# Machine-learning estimates

Formula; Space group; Case; Method; Remark; Result
monoclinic Bi2Ca2S5; P21/c; Bi vacancy (V(Bi)); ML-r2SCAN with HSE06 band edges; further charges may be stable; (0/−1) level relative to the valence band maximum 0.7 eV
CdMo on amorphous Al2O3; -; -; ML-r2SCAN meta-GGA; "a learned potential made the glass; this method failed a lab check"; eWF 3.9 eV
hexagonal Al; P63/mmc; isolated Sn impurity; ML-r2SCAN meta-GGA; -; solution enthalpy referenced to the pure solute element 1.1 eV
La10Zn6O21; P21; -; ML-r2SCAN+U; -; bulk modulus 115 GPa
monoclinic IrNd2NaO6; P21/c; -; ML-HSE06 hybrid DFT; -; electronic dielectric constant 4.9
β-Ga1.5Al0.5O3/β-Al0.25In0.25Ga1.5O3 heterostructure grown on β-Al0.5Ga1.5O3(001); -; -; an ML model of a dielectric-dependent hybrid with spin–orbit coupling; this method failed a lab check; hole barrier from β-Al0.5Ga1.5O3 into β-Al0.25In0.25Ga1.5O3 0.0 eV
orthorhombic Ag2Ni3CuIn2Sc; Cmmm; -; ML-r2SCAN meta-GGA; -; unscreened plasma frequency 4.5 eV
cubic SeTaZn4; F-43m; -; ML-r2SCAN meta-GGA; -; bulk modulus 115 GPa
TaSi/a-HfO2 interface; -; -; ML-r2SCAN meta-GGA; a learned potential made the glass; rigid work of separation 1.8 J/m²
tetragonal CrBiTeO6; P42nm; -; ML-r2SCAN meta-GGA; -; m_h* 4 m_e
monoclinic Sn17Ti5Bi2O48; C2; -; ML-r2SCAN meta-GGA; -; formation enthalpy -2.1 eV/atom
F-43m ZnS(100) on Pm-3m BaSnO3(110); -; -; ML-r2SCAN+rVV10 with HSE06 band edges; -; hole barrier from ZnS into BaSnO3 1.7 eV
InAlAsP; I212121; (012) surface; ML-r2SCAN meta-GGA; -; surface energy per unit area 0.8 J/m²
monolayer α-In2Se3 (tetrahedral In down) on Pd(100); -; -; ML-r2SCAN+rVV10 with HSE06 band edges; this method failed a lab check; n-type barrier height 0.4 eV
In3PO4; P63; interstitial H, in the growth that favours it most; ML-r2SCAN with HSE06 band edges; further charges may be stable; formation energy ΔE_f with the Fermi level at the center of the bandgap 1.5 eV
tetragonal Ag3Cu2; P4/nmm; (001) surface plane; ML-r2SCAN meta-GGA; -; surface energy per unit area 1.0 J/m²
a-B0.9Hf0.1O1.13N0.28 on top of 4H-SiC; -; -; ML-r2SCAN with hybrid band edges; "a learned potential made the glass; this method failed a lab check"; electron barrier height 2.9 eV
Bi2Se3O10 (110)/Na2PtO2 (010) stack; -; -; ML-r2SCAN+rVV10 with HSE06 band edges; -; hole barrier from Bi2Se3O10 into Na2PtO2 -2.7 eV
crystalline TaNbN2/a-HfO2 interface, with 2 interfacial O atoms per nm²; -; -; ML-r2SCAN meta-GGA; a learned potential made the glass; rigid work of separation 4.0 J/m²
AgZn3GaS5; P1; Rh on Ga's site; an ML model of the study of a defect (r2SCAN, against HSE06's band edges); further charges may be stable; defect formation energy at mid-gap under the most favorable growth conditions 1.7 eV
erbium antimonide (100) deposited on gadolinium scandate (110); -; -; ML-r2SCAN+rVV10 with HSE06 band edges; "this method failed a lab check; 4f levels left out"; n-type barrier height 2.4 eV
a-In20Ge27Te36Se17 (at.%); -; -; ML-r2SCAN+rVV10; a learned potential made the glass; gravimetric density 5.5 g/cm^3
a-(In2O3)0.302(SnO2)0.331(Ga2O3)0.137(SiO2)0.23; -; -; ML-r2SCAN+rVV10; a learned potential made the glass; gravimetric density 5.8 g/cm^3